Estimates, from a fitted model

# ML-estimated band gap [electron volts]; ML-estimated Youngs modulus [GPa]; ML-estimated total thermal conductivity [W/(cm K)]; ML-estimated static dielectric constant
SrMg2Zn3As2P2 | 1.39 104 0.024 17.0
Cs6ZnO4 | 2.39 23.6 0.0068 11.3
MgScAlCd3Te7 | 1.58 40.8 0.008 12.5
Na2Cu2SO6 | 2.49 68 0.024 7.5
Na2Hg0.28Cd0.72Si2S6 | 3.06 34.4 0.010 8.5
CuPtRh0.5Co0.5S4 | 0.50 102 0.038 14.3
Sn3AsO4F3 | 3.40 39.9 0.014 20.1
Sb2Se0.34S2.66 | 1.50 39.7 0.010 85
Sm0.04Sr1.96ClN | 2.36 80 0.021 14.2
ZnPbW3O8 | 1.46 176 0.028 23.5
Gd0.95Eu0.05H3O3 | 5.68 81 0.029 13.5
Sc0.94NaCr0.06Se2O6 | 4.07 59 0.020 8.6
In2TeS | 0.92 46.1 0.012 19.2
CuGa0.1In0.9Se2 | 1.06 60 0.038 11.9
ZnBiTe2.6Se0.4 | 0.52 43.2 0.0062 38.6
Tl2Sn(NaSe3)2 | 1.62 25.7 0.0049 16.2